These calculated values have been blurred a little, so none is exact.

For orthorhombic BaTiO3(010) covered by PtCoO2(01-12) (remark: this method failed a lab check: a barrier's change between two metals on one substrate), the approximate r2SCAN+rVV10 with HSE06 band edges hole barrier is about 2.8 eV.
Going by approximate r2SCAN+rVV10 with HSE06 band edges, the hole barrier for tetragonal ZrO2(101) covered by ThNi2(0001) (remark: this method failed a lab check: a barrier's change between two metals on one substrate) should be 3.59 eV.
Q: What is the approximate r2SCAN+rVV10 with HSE06 band edges hole barrier for MoSi2N4 monolayer on a Cu(111) electrode (remark: this method failed a lab check: a barrier's change between two contacts, against spectra)? A: about 2.08 eV.
Next is the CdS(0001)/HfSi interface (remark: this method failed a lab check: a barrier's change between two contacts on one III–V crystal; this method failed a lab check: a barrier's change between two nitrides or other such compounds on Si or Ge), where approximate r2SCAN with HSE06 band edges puts the hole barrier at 1.46 eV.
We consider FeP2(010) covered by LuRh2(110) (remark: this method failed a lab check: a barrier's change between two metals on one substrate), for which the approximate r2SCAN+rVV10 with HSE06 band edges hole barrier is about 1.46 eV.
Here the hole barrier for the BAs(001)/ScNi2 interface (remark: this method failed its lab check) is given by approximate r2SCAN with HSE06 band edges as about 0.8 eV.
The predicted hole barrier for crystalline Nb3HfC4 on amorphous HfO2 with 4.5 O/nm² between them (remark: a learned potential made the glass; doubtful), using approximate r2SCAN with HSE06 band edges, is 4.11 eV.
For a system consisting of the AlGaN2(0001)/PdSi interface (remark: this method failed its lab check), the approximate r2SCAN with HSE06 band edges hole barrier is 3.89 eV.
The value we adopt for the approximate r2SCAN with HSE06 band edges hole barrier of the ZnO(0001)/Zr2Ni interface (remark: this method failed its lab check) is about 2.3 eV.
Result for LaSeF(10-10) covered by YPt2(100) (remark: this method failed a lab check: a barrier's change between two metals on one substrate), approximate r2SCAN+rVV10 with HSE06 band edges level, hole barrier: about 2.1 eV.
The approximate r2SCAN with HSE06 band edges number for the hole barrier of crystalline TiWN2/a-Al2O3, interfacial oxygen 4.5 nm⁻² (remark: a learned potential made the glass; doubtful) is about 3.12 eV.
Next is MgAl2O4(110) covered by Pd3S(110) (remark: this method failed a lab check: a barrier's change between two metals on one substrate), where approximate r2SCAN+rVV10 with HSE06 band edges puts the hole barrier at 3.56 eV.
For the a-Ta0.6Dy0.4O2.1/4H-SiC interface (remark: a learned potential made the glass; 4f levels left out), we find the approximate r2SCAN with hybrid band edges hole barrier to be about 2.3 eV.
